Estimated by a model fitted to DFT

ML-estimated r²SCAN run on zinc blende aluminium arsenide, zirconium interstitial migration, doubly positive finished: migration barrier = 1.82 eV
estimated HSE06 run on quartz (silicon(IV) oxide) (space group P3₂21), lithium substitutional on silicon next to a selenium substitutional on oxygen finished: binding energy for Li_Si⁻ + Se_O⁰ -> (Li_Si-Se_O)⁻ (positive = bound) = 4.42 eV
ML-predicted r²SCAN run on wurtzite zinc monoxide, palladium interstitial migration, doubly positive finished: migration barrier = 0.91 eV
ML-HSE06 run on monoclinic ZrO2 (space group P21/c), Mg on Zr's site next to interstitial vanadium (V, which isn't a vacancy) finished: binding energy for Fermi level at the host's own trapped hole's level (positive = bound) = 0.36 eV
ML-estimated HSE06 run on β-trisilicon tetranitride, beryllium substitutional on silicon next to a zirconium substitutional on silicon finished: binding energy for neutral defects (positive = bound) = 0.7 eV
ML-HSE06 run on α-tin(II) oxide (space group P4/nmm), tellurium substitutional on oxygen next to a hydrogen interstitial finished: binding energy for Te_O⁰ + Hᵢ⁺ -> (Te_O-Hᵢ)⁺ (positive = bound) = 0.2 eV
estimated HSE06 run on cubic diindium trioxide, germanium substitutional on indium next to a vanadium interstitial (remark: shallow levels aren't counted) finished: transition level (4+/3+) below E_c = 0.9 eV
ML-estimated HSE06 run on disilicon dinitride oxide (space group Cmc2₁), aluminum substitutional on silicon next to a beryllium substitutional on silicon finished: binding energy for Al_Si⁻ + Be_Si⁰ -> (Al_Si-Be_Si)⁻ (positive = bound) = 0.63 eV
ML-HSE06 run on monoclinic hafnium(IV) oxide, lutetium substitutional on hafnium next to an iron interstitial finished: binding energy for Lu_Hf⁻ + Feᵢ⁴⁺ -> (Lu_Hf-Feᵢ)³⁺ (positive = bound) = 1.22 eV
surrogate HSE06 run on 2H-tungsten(IV) selenide, oxygen interstitial next to a vanadium interstitial (remark: shallow levels aren't counted) finished: acceptor level (0/−) above E_v = 1.38 eV
surrogate HSE06 run on cubic Y2O3 (space group Ia-3), Se on O's site next to interstitial Co finished: binding energy for Se_O⁺ + Coᵢ²⁺ -> (Se_O-Coᵢ)³⁺ (positive = bound) = 0.07 eV
estimated HSE06 run on cubic diamond (carbon), substitutional aluminum atom next to a substitutional gallium atom finished: binding energy for Fermi level in the middle of the gap (positive = bound) = -0.64 eV
ML-predicted HSE06 run on h-BN (space group P63/mmc), Al on B's site next to O on N's site finished: binding energy for neutral defects (positive = bound) = 2.38 eV
estimated r²SCAN run on 4H-carborundum, diffusion of the Ti_C-V_C complex, net charge -4 finished: migration barrier = 4.11 eV
ML-predicted HSE06 run on alpha-Al2O3 (space group R-3c), In on Al's site next to Mn on Al's site finished: binding energy for In_Al⁰ + Mn_Al²⁻ -> (In_Al-Mn_Al)²⁻ (positive = bound) = 0.29 eV
ML-estimated HSE06 run on wurtzite gallium mononitride, chlorine substitutional on nitrogen next to a rhenium substitutional on gallium (remark: shallow levels aren't counted) finished: transition level (5+/4+) above E_v = 0.08 eV